ML-r2SCAN with HSE06's shift predicts that amorphous Se₄₆S₃₃As₂₁ (remark: a learned potential made the glass; this method failed a lab check) has a predicted Tauc gap of 1.8 eV.
ML-r2SCAN+rVV10 predicts that Pm-3m MgPd(100) on a Fm-3m TiC(100) substrate (remark: this method failed a lab check) has an ideal work of separation (W_sep) of 2.8 J/m^2.
ML-r2SCAN gives Ir3Y on amorphous Al2O3 with 2 O/nm² between them (remark: a learned potential made the glass; this method failed a lab check) an effective work function (EWF) of 4.2 eV.
ML-r2SCAN+rVV10 with HSE06 band edges gives Pm-3m TmMg(110) on P63mc AlN(11-20) (remark: this method failed a lab check; 4f levels left out) an electron barrier height of 2.5 eV.